| formula | space group | system | functional | remark | ionization potential [eV] |
|---|---|---|---|---|---|
| Hg₂TcF₆ | P1̄, #2 | (012̄) facet, from the bulk band edges | ML-HSE06 | - | 7.63 |
| OsZnSi | P321 | (0001) surface, from the bulk band edges | ML-r²SCAN | - | 4.39 |
| Ga₂WMoO₆ | C2/c, #15 | (110) facet, from the bulk band edges | ML-HSE06 | - | 5.39 |
| ZnAl₄As₄S | R3m, #160 | (112̄0) facet, from the bulk band edges | ML-HSE06 | - | 5.73 |
| Ba3As4O13 | P-1 | (10-1) surface, from the bulk band edges | ML-r²SCAN | - | 6.60 |
| HoNO₃·3H₂O | Cmcm, #63 | (001) facet, from the bulk band edges | ML-r2SCAN+rVV10 | 4f levels left out | 7.06 |
| MgIn₂Se₂S₂ | R3̄m, #166 | (0001) facet, from the bulk band edges | ML-HSE06 | - | 6.25 |
| Y3CrSbO6P3 | P63/m | (0001) surface, from the bulk band edges | ML-HSE06 | - | 4.55 |
| C₁₀H₁₁NOS | P1̄, #2 | (101̄) facet, from the bulk band edges | ML-r²SCAN | - | 5.22 |
| TlPb₃Cu₂GaSiO₈ | P1̄, #2 | (001) facet, from the bulk band edges | ML-r²SCAN | - | 4.58 |
| LiGaTe2 | I-42d | (110) surface, from the bulk band edges | ML-HSE06 | - | 5.88 |
| Sr₃GeS₄ | Pmm2, #25 | (001) facet, from the bulk band edges | ML-HSE06 | - | 4.47 |
| Bi2VO4(PO4) | I-4m2 | (100) surface, from the bulk band edges | ML-r²SCAN | - | 7.55 |
| Cs₈VAs₁₄O₃F | P1, #1 | (102̄) facet, from the bulk band edges | ML-HSE06 | - | 3.67 |
| BiSbTe₄ | Cm, #8 | (010) facet, from the bulk band edges | ML-HSE06 | - | 4.96 |
| AlGaCuNi₂RhF₁₂ | P1̄, #2 | (100) facet, from the bulk band edges | ML-HSE06 | - | 6.45 |
| AlNbMoO₇ | Pnma, #62 | (112) facet, from the bulk band edges | ML-r²SCAN | - | 8.51 |
| RaLaCuO2(BO3) | P4bm | (113) surface, from the bulk band edges | ML-HSE06 | - | 5.60 |
| BaB₂Se₄ | I4/m, #87 | (121) facet, from the bulk band edges | ML-HSE06 | - | 5.92 |
| AlVBO4 | Cm | (201) surface, from the bulk band edges | ML-HSE06 | - | 4.71 |
| Ba₂Ge | Pnma, #62 | (100) facet, from the bulk band edges | ML-r²SCAN | - | 1.83 |
| Li2MnSi2O6 | P4/nmm | (103) surface, from the bulk band edges | ML-HSE06 | - | 5.99 |
| ZrO₂ | Pc, #7 | (010) facet, from the bulk band edges | ML-HSE06 | - | 8.34 |
| AcSb₃O₉ | Pc, #7 | (010) facet, from the bulk band edges | ML-HSE06 | - | 8.56 |
| Na3Mn2Zn13As5P6 | P-1 | (001) surface, from the bulk band edges | ML-HSE06 | - | 3.80 |
| RbLi₆(BO₃)₂F | Pnma, #62 | (100) facet, from the bulk band edges | ML-r²SCAN | - | 4.90 |
| GdBiTe₃ | Cm, #8 | (010) facet, from the bulk band edges | ML-r²SCAN | - | 5.10 |
| CaO | P42/mnm | (100) surface, from the bulk band edges | ML-r²SCAN | - | 4.26 |
| Y₃Mn₃Al₂Ge₄Te₅ | P2₁3, #198 | (110) facet, from the bulk band edges | ML-HSE06 | - | 5.04 |
| C5H9N3O | P21/c | (110) surface, from the bulk band edges | ML-HSE06 | - | 6.38 |
| Mg(AsF₄)F | C2/c, #15 | (101) facet, from the bulk band edges | ML-r2SCAN+U | - | 8.15 |
| CaZn₂O₃ | I2₁2₁2₁, #24 | (102) facet, from the bulk band edges | ML-HSE06 | - | 5.73 |